Estimated by a model fitted to DFT

We ran surrogate r²SCAN+rVV10 on the YIr₂(110)/CaPtO₃(110) interface (remark: this method failed a lab check: work of separation) and found that its ideal work of separation (W_sep) is 4.61 J/m^2.

When the β-W(100)/CsPbCl₃(100) interface is calculated with surrogate r²SCAN+rVV10 (remark: this method failed a lab check: work of separation), the ideal work of separation (W_sep) is 1.49 J/m^2.

We ran surrogate r²SCAN+rVV10 on the Nb₆C₅(021)/Re(0001) interface and found that its ideal work of separation (W_sep) is 4.21 J/m^2.

When Mg(0001) on MgB-ended MgB2(10−14) (aluminium diboride structure) is calculated with surrogate r²SCAN+rVV10 (remark: this method has passed no lab check, and failed one on pairs that react), the separation work is 1.73 J/m^2.

When R-3m BaGeF6(10-10) on P63mc CdSe(11-20) is calculated with surrogate r²SCAN+rVV10, the ideal work of separation (W_sep) is 0.33 J/m^2.

When a film of Ga(010) on YSi(010) is calculated with surrogate r²SCAN+rVV10 (remark: this method has passed no lab check, and failed one on pairs that react), the separation work is 1.9 J/m^2.

When P63/mmc ZrNi3(0001) on Pnma InSbS3(001) is calculated with surrogate r²SCAN+rVV10 (remark: this method failed a lab check: work of separation), the ideal work of separation (W_sep) is 2.28 J/m^2.

When P6222 NbGe2(10-10) on Fm-3m Rb2SnCl6(100) is calculated with surrogate r²SCAN+rVV10 (remark: this method failed a lab check: work of separation), the ideal work of separation (W_sep) is 0.45 J/m^2.

When P42/mnm SnO2(100) on F-43m LiZnP(110) is calculated with surrogate r²SCAN+rVV10, the ideal work of separation (W_sep) is 1.37 J/m^2.

When the PtGe₂(110)/BaS(100) interface is calculated with surrogate r²SCAN+rVV10 (remark: this method failed a lab check: work of separation), the ideal work of separation (W_sep) is 0.55 J/m^2.

When the ZrSi₂(010)/Ag₃Sn(100) interface is calculated with surrogate r²SCAN+rVV10, the ideal work of separation (W_sep) is 2.1 J/m^2.

We ran surrogate r²SCAN+rVV10 on the RuAl(100)/BaO₂(001) interface (remark: this method failed a lab check: work of separation) and found that its ideal work of separation (W_sep) is 3.55 J/m^2.

We ran surrogate r²SCAN+rVV10 on Bi(0001) on NaTaO3(001) (orthorhombic perovskite structure) (remark: this method failed a lab check: a work of adhesion's change between two substrates) and found that its separation work is 0.33 J/m^2.

We ran surrogate r²SCAN+rVV10 on the FeAl₃Si₂(110)/YCu₅(101̄0) interface and found that its ideal work of separation (W_sep) is 2.75 J/m^2.

We ran surrogate r²SCAN+rVV10 on the KErTe₂(101̄4)/GdScO₃(100) interface and found that its ideal work of separation (W_sep) is 0.86 J/m^2.

When P63/mmc Ti3Al(10-10) on P63/mmc SrAgP(0001) is calculated with surrogate r²SCAN+rVV10 (remark: this method failed a lab check: work of separation), the ideal work of separation (W_sep) is 2.39 J/m^2.